Estimates for ideal, clean interfaces

Within estimated r²SCAN+rVV10, Pm-3m Ti3AlN(110) on P63/mcm Zr5Si3(10-10) is found to have a work of separation of 4.28 J/m². an orthorhombic Bi2O2S (110)/rhombohedral LaCuO2 (01-12) stack was studied in estimated r²SCAN+rVV10, where its work of separation equals 0.99 J/m².